Predictions of a model fitted to DFT (not calculations):

| compound | space group | case | functional | remark | result |
|---|---|---|---|---|---|
| Hf(0001)/Si2N2O(110) interface | - | - | ML-r²SCAN+rVV10 with HSE06 band edges | - | electron barrier 3.35 eV |
| CsLaSe2 (10-14) surface | No. 166 | - | ML-r²SCAN+rVV10 | - | ionization energy 4.58 eV |
| amorphous B0.66Si0.2Ba0.14Ox | - | - | ML-r²SCAN+rVV10 | a learned potential made the glass | density 2.77 g/cm³ |
| ZnGeN2 | No. 33 | Ge interstitial (Ge_i), in the growth that favours it most | ML-r²SCAN with HSE06 band edges | further charges may be stable | formation energy with Fermi level in mid gap 6.41 eV |
| amorphous B0.64Ca0.25Al0.11Ox | - | - | ML-r2SCAN meta-GGA | a learned potential made the glass | static dielectric constant 6.79 |
| Ru2ScTl | Fm-3m | Tl and Sc on each other's sites, charge: 0 | ML-r2SCAN meta-GGA | - | energy to exchange two nearby atoms 0.71 eV |
| Ag2GeTe3 | P21/c | (001) surface | ML-r2SCAN meta-GGA | - | ionization energy 5.07 eV |
| CoPSnSe4 | I-4 | - | ML-r²SCANh | - | electronic permittivity 9.6 |